Estimates, from a fitted model

For each compound: ML-estimated bulk modulus [GPa]; ML-estimated thermal conductivity [W/(m K)]; ML-estimated Debye temperature [K]
V$_{5}$Te$_{8}$: 48.4 1.72 210
Ni$_{3}$Sb$_{2}$Pb$_{2}$: 79 15.7 210
KIr$_{2}$ (Fd$\bar{3}$m): 133 15.7 210
Co$_{3}$Sb: 133 13.3 330
Ba$_{4}$ZnSbF$_{7}$: 49.0 1.14 250
Al$_{2.01}$GeO$_{4.5}$F$_{1.5}$H$_{0.43}$: 144 5.8 700
Sn(Ge$_{3}$S$_{4}$)$_{2}$: 28.7 0.98 230
Al2V: 121 13.6 600